Machine-learning estimates, not calculations

Crystal & Space group & Case & Method & Remark & Result \\
\hline
bulk 2H-WSe2 & - & Si at a site normally held by W in the first coordination shell of a single O interstitial & ML-estimated HSE06 & shallow levels aren't counted & ε(0/-1) referenced to the valence band edge 0.59 eV \\
α-quartz SiO2 & - & P on Si's site next to interstitial Si & estimated HSE06 & - & binding energy for P_Si(-1) + Si_i(-1) → P_Si–Si_i(-2) 1.25 eV \\
wurtzite BeO & - & interstitial C [0] & ML-HSE06 & - & migration enthalpy 1.68 eV \\
theta-Al2O3 & C2/m & N interstitial beside a H atom at an interstitial site & surrogate HSE06 & - & neutral complex dissociation energy 4.23 eV \\
zinc-blende BAs & - & Mo_B-Si_B complex & ML-estimated HSE06 & - & fixed-charge binding energy for Mo_B(0) + Si_B(+1) → Mo_B–Si_B(+1) 0.1 eV \\
monoclinic ZrO2 & P21/c & In atom occupying a Zr site beside C replacing a Zr atom & ML-estimated HSE06 & - & binding energy evaluated at mid-gap 0.4 eV \\
4H-SiC & - & nearest-neighbor pair of Ru on the C site and a F_C substitution & estimated HSE06 & shallow levels aren't counted & transition level for +1/0 relative to the VBM 2.26 eV \\
zinc-blende GaAs & - & V_As defect adjacent to P occupying one Ga site & estimated HSE06 & shallow levels aren't counted & (0/-1) level measured from the valence band maximum 0.95 eV \\
zinc-blende CdTe & F-43m & Al on Cd's site next to Cl on Te's site & estimated HSE06 & - & fixed-charge binding energy for Al_Cd(+1) + Cl_Te(+1) + 2 e⁻ → Al_Cd–Cl_Te(0) 0 eV \\
zinc-blende GaSb & F-43m & Lu_Ga substitutional defect directly beside Te occupying one Sb site & ML-estimated HSE06 & - & binding energy with the Fermi level at the valence band's top 0.19 eV \\
wurtzite ZnO & P63mc & As on O's site next to Ga on Zn's site & ML-HSE06 & - & binding energy of the complex formed via As_O(0) + Ga_Zn(+1) → As_O–Ga_Zn(+1) 0.26 eV \\
cubic CaF2 & - & Mg-on-Ca substitution as a nearest neighbour of the Na interstitial & ML-HSE06 & - & binding energy of the complex formed via Mg_Ca(0) + Na_i(0) → Mg_Ca–Na_i(0) 0.81 eV \\
wurtzite AlN & P63mc & As_N-S_N pair & ML-predicted HSE06 & shallow levels aren't counted & ε(+3/+2) − E_V 0.33 eV \\
wurtzite GaN & - & interstitial Mn atom in the first coordination shell of Y occupying one Ga site & ML-predicted HSE06 & - & binding energy (positive if they attract) (Y_Ga(0) + Mn_i(+2) → Y_Ga–Mn_i(+2)) 0.23 eV \\
cubic Y2O3 & Ia-3 & substitutional Ca on the Y sublattice paired with substitutional Nb on the Y sublattice & estimated HSE06 & - & binding energy (positive if they attract) (Ca_Y(-1) + Nb_Y(0) → Ca_Y–Nb_Y(-1)) 0.12 eV \\
monoclinic HfO2 & P21/c & nearest-neighbor pair of S substituting for O and Mn substituting for Hf & surrogate HSE06 & shallow levels aren't counted & transition level above valence band (+3/+2) 1.45 eV \\